Estimated by a model fitted to DFT

ML-predicted r²SCAN+rVV10 gives a film of cubic Fe(110) on tetragonal Ta₂Se(001) a work of separation of 1.31 J/m².
ML-predicted r²SCAN+rVV10 predicts that a film of CrB-type NiB(010) on cubic CdS(110) (remark: this method failed a lab check: work of separation) has a work of separation of 0.91 J/m².
ML-predicted r²SCAN+rVV10 gives a film of rock-salt ErAs(100) on cubic Ir(100) a work of separation of 3.26 J/m².
ML-predicted r²SCAN+rVV10 predicts that a film of rhombohedral Bi(0001) on orthorhombic Nb₃B₄(001) has a work of separation of 1.58 J/m².
ML-predicted r²SCAN+rVV10 predicts that a film of sulvanite-type Cu₃TaTe₄(100) on cubic Ge(110) has a work of separation of 0.81 J/m².
ML-predicted r²SCAN+rVV10 predicts that P63/mmc AuSn(10-10) on Pnma LaLuO3(100) (remark: this method failed a lab check: work of separation) has a work of separation of 1.15 J/m².
ML-predicted r²SCAN+rVV10 gives a film of cubic CoCr₂O₄(100) on tetragonal ZnSnP₂(100) a work of separation of 1.64 J/m².
ML-predicted r²SCAN+rVV10 predicts that a film of TiSi₂(001) (Cmcm) on rhombohedral SrCN₂(112̄0) (remark: this method failed a lab check: work of separation) has a work of separation of 0.9 J/m².
ML-predicted r²SCAN+rVV10 gives a film of rhombohedral Ni₃C(011̄2) on B2 VTc(100) a work of separation of 5.37 J/m².
ML-predicted r²SCAN+rVV10 gives OsO₂(110) with a CuZn(110) overlayer (remark: this method has passed no lab check, and failed one on pairs that react) a work of separation of 1.95 J/m².
ML-predicted r²SCAN+rVV10 predicts that a film of cubic SrTl(100) on rhombohedral CuAlO₂(011̄2) (remark: this method failed a lab check: work of separation) has a work of separation of 1.1 J/m².
ML-predicted r²SCAN+rVV10 predicts that R-3m PdCoO2(01-12) on Fm-3m Ni(100) has a work of separation of 3.05 J/m².
ML-predicted r²SCAN+rVV10 predicts that Cmc21 WP2(010) on Pna21 MgGeN2(100) (remark: this method failed a lab check: work of separation) has a work of separation of 2.36 J/m².
ML-predicted r²SCAN+rVV10 predicts that a film of monoclinic TiO(001) on orthorhombic TiSi(110) has a work of separation of 2.46 J/m².
ML-predicted r²SCAN+rVV10 predicts that a film of tetragonal MgSiAs₂(110) on monoclinic SrGa₄O₇(110) has a work of separation of 1.55 J/m².
ML-predicted r²SCAN+rVV10 predicts that a film of hexagonal MgB₂(101̄0) on hexagonal GaN(101̄0) (remark: this method failed a lab check: work of separation) has a work of separation of 3.22 J/m².